Machine-learning estimates (not simulated directly)

Crystal  Space group  Theory  Minimum unscreened plasma energy over polarizations [eV]
CaAgZn₄  F-43m, cubic  ML-r²SCAN  5.20
Mg₅Pd₄Dy₄  I4/m, tetragonal  ML-r²SCAN  2.96
La₂ZrNiS  P4/mmm, tetragonal  ML-r²SCAN  2.77
Mo2As3P  Cm  ML-r²SCAN  1.78
Be₂Sn₆Bi  C2/m, monoclinic  ML-r²SCAN  2.84
ScZr2Ag  C2/m  ML-r²SCAN  2.58
YMnCoC₂  I-4m2, tetragonal  ML-r²SCAN  3.27
Fe3Co3Ni2  Immm  ML-r²SCAN  6.34
Ti₂AgN  Cmcm, orthorhombic  ML-r²SCAN  2.17
Ca₂Pd₃As₂  R3m, rhombohedral  ML-r²SCAN  1.91
PtNi₃B₂  Fmm2, orthorhombic  ML-r²SCAN  3.58
ZrRhPtGa  I-4m2, tetragonal  ML-r²SCAN  1.75
Pd₅HfAg₄  P4/mmm, tetragonal  ML-r²SCAN  3.92
BaMgV  Immm  ML-r²SCAN  1.49
tantalum hemicarbide  Pnma, orthorhombic  ML-r²SCAN  2.53
Mg₆PdRhAu  R-3m, rhombohedral  ML-r²SCAN  5.03